* La2CuRhO6 (space group P-1): ML-HSE conduction-band effective mass 2.03 mₑ
* In$_{0.375}$Ga$_{0.625}$As$_{0.125}$Sb$_{0.875}$/InAlSb (In content 18.75%) heterojunction, coherently strained to (110)-oriented In$_{0.125}$Al$_{0.875}$Sb: ML-HSE06+SOC (remark: this method failed a lab check) valence-band offset (In$_{0.375}$Ga$_{0.625}$As$_{0.125}$Sb$_{0.875}$ minus In$_{0.1875}$Al$_{0.8125}$Sb) 0.32 eV